Machine-learning estimates for materials that may not exist (not first-principles results)

Within ML-r²SCAN, CaCdSe2 (Pmc21) is found to have a bulk modulus B of 40.8 GPa.
HfH2(112) (I4/mmm) on top of BaGeF6(01-12) (R-3m) was studied in ML-r2SCAN+rVV10 (remark: this method failed a lab check), where its W_sep equals 0.96 J/m^2.
Within ML-r²SCAN, N solute in Pd at 550 K is found to have a GB segregation free energy of -0.38 eV.
An aluminum atom occupying a silicon lattice site (Al_Si) in Ag2ZnSiTe4 (I-4) was studied in ML-r2SCAN+rVV10 with HSE06 band edges (remark: further charges may be stable), where its (0/-1) defect level above the top of the valence band equals 0.03 eV.
Within ML-r2SCAN+rVV10, the RuAl(110)–VN(001) interface (remark: this method failed a lab check) is found to have a W_sep of 2.50 J/m^2.
A sulfur interstitial (S_i) in CsGd2CuTeS3 (Cmcm) (under the most favorable growth conditions for the defect) was studied in ML-r2SCAN with HSE06 band edges (remark: further charges may be stable), where its formation energy with the Fermi level at midgap equals 1.64 eV.
F on Se's site in Al6Se7 (P21/m) was studied in ML-r2SCAN+rVV10 with HSE06 band edges (remark: further charges may be stable), where its (0/-1) defect level above the top of the valence band equals 0.58 eV.
glassy TaNbSiOx (Ta:Nb:Si = 36:33:31) was studied in ML-r2SCAN with HSE06's shift (remark: a learned potential made the glass; this method failed a lab check), where its predicted optical band gap (Tauc) equals 4.51 eV.